# Machine-learning estimates for materials that may not exist (not calculations)

With ML-r2SCAN+U, we obtain for Y2Mo2O7 (I41/a) a mean phonon frequency of 343 cm-1.
Calculations on a V_{Y} center in cubic NiSbY (F-43m) with ML-r2SCAN with HSE06 band edges (remark: further charges may be stable) yield a transition level below conduction band (0/-1) of 0.35 eV.
Calculations on triclinic Ac2Fe4O17Ra2Sr2U2 (P-1) with ML-r2SCAN+U yield a hole density of states mass of 8.5 m_e.
Calculations on tetragonal Al4CuPt3 (P4/mmm) with ML-DFT-r2SCAN yield an interband ε2 (1 eV) of 28.6.